However they are worded, all statements below give machine-learned estimates of the named method's results, not calculations or measurements. Some random noise has been added.

The ML-r2SCAN data give the impurity-modified work of separation for CuPd(110)/rhombohedral perovskite-type LaAlO3(10-14) with 9.9e14 H atoms per square centimetre between film and substrate (remark: not checked against measurements) as about 0.9 J/m2.
The relaxed separation work (lower of the values for leaving the impurity on the film or on the substrate) for Rh(001)/bixbyite-type Sc2O3(110) with a sheet density of 7.3e14 Cl atoms per cm² between film and substrate (remark: not checked against measurements), according to ML-r2SCAN, is 0.29 J/m².
ML-r2SCAN | the interface between Ir(111) and B-type pentoxide-type Ta2O5(111) containing F at 0.38 monolayer coverage (remark: not checked against measurements) | relaxed separation work (lower of the values for leaving the impurity on the film or on the substrate) | 0.8 J/m²
The ML-r2SCAN+rVV10 functional places the relaxed separation work (lower of the values for leaving the impurity on the film or on the substrate) for a film of Tl(0001) on rock salt-type TiC(001) with 0.79 ML of N at the interface (remark: this method has passed no lab check, and failed one on pairs that react) at 0.9 J/m².
ML-r2SCAN relaxed work of separation (impurity left on the energetically preferred surface) for Pd(001)/Sr-ended SrSnO3(010) (orthorhombic perovskite structure) with 3.1e14 atoms/cm² of Mg between film and substrate (remark: not checked against measurements): about 1.3 J/m².
The short answer is that the ML-r2SCAN+rVV10 interfacial work of separation for Au(001) bonded to rutile-type ZnF2(110) with H at an areal density of 13.6 nm^-2 in between (remark: this method failed a lab check: a work of adhesion's change between two substrates) is 0.43 J/m².
The table lists the ML-r2SCAN relaxed work of separation (impurity left on the energetically preferred surface) for the Ni(001)/TiN(001) (rock salt structure) interface after the addition of a sheet density of 6.2e14 Cl atoms per cm² (remark: not checked against measurements) as about 0.5 J/m².
With the ML-r2SCAN functional, the relaxed work of separation (impurity left on the energetically preferred surface) for a film of Ag(001) on Ti2N(101) (anti-rutile structure) with 5.9e14 atoms/cm² of B at the interface (remark: not checked against measurements) works out to 2.17 J/m².
The ML-r2SCAN prediction for the work of separation of In(101) in contact with HfC(001) (rock salt structure) across an interface containing 7.6 atoms/nm² of P (remark: not checked against measurements) is 0.4 J/m².
In the case of an interface holding 3.4e14 atoms/cm² of S between CuZn(110) and N-ended tungsten carbide-type TaN(0001) (remark: this method has passed no lab check, and failed one on pairs that react), the film-substrate work of separation (including relaxation, with the impurity remaining on the surface where it is more stable) from ML-r2SCAN+rVV10 is 1.3 J/m².
The table lists the ML-r2SCAN+rVV10 relaxed separation work (lower of the values for leaving the impurity on the film or on the substrate) for the Sr(111)/W-ended tungsten carbide-type WC(0001) boundary decorated with S impurities at 7.7e14 cm⁻² (remark: this method has passed no lab check, and failed one on pairs that react) as 1.12 J/m2.
In ML-r2SCAN, the relaxed work of separation (impurity left on the energetically preferred surface) associated with the Al(111)/Zr-ended aluminium diboride-type ZrB2(0001) interface after the addition of Al at 0.33 monolayer coverage (remark: not checked against measurements) is 2.22 J/m2.
Property: relaxed work of separation (impurity left on the energetically preferred surface); system: MnP-type NiSi(111) covered first with 8.8e14 H atoms per square centimetre and then with Sb(0001) (remark: not checked against measurements); ML-r2SCAN value: about 0.3 J/m2.
Our ML-r2SCAN estimate of the relaxed film-substrate work of separation for Ga(010) on molybdenum disilicide-type WSi2(101) with 1.12 ML of S where the two meet (remark: not checked against measurements) is 0.8 J/m2.
Result for Al3Sc(111) in contact with TiSi2(111) (C54 structure) across an interface containing N at 9.6 atoms per nm² (remark: not checked against measurements), ML-r2SCAN level, relaxed work of separation: 1.06 J/m².
The ML-r2SCAN prediction for the interfacial work of separation of the Li(110)-on-B-ended aluminium diboride-type TiB2(0001) interface carrying an amount of S equivalent to 1.11 ML (remark: not checked against measurements) is 0.1 J/m2.
We consider La(001) bonded to Hf-ended orthorhombic perovskite-type SrHfO3(101) with 4.5e14 O atoms per square centimetre in between (remark: not checked against measurements), for which the ML-r2SCAN relaxed work of separation (impurity left on the energetically preferred surface) is 1.76 J/m².
In the ML-r2SCAN+rVV10 description of a film of CoAl(110) on ε-TaN-type TaN(11-20) with 14.0 atoms of Cl per square nanometre at the interface (remark: this method has passed no lab check, and failed one on pairs that react), the separation energy per unit area (after relaxation, impurity kept on the side that minimizes the energy) is about 1.67 J/m².
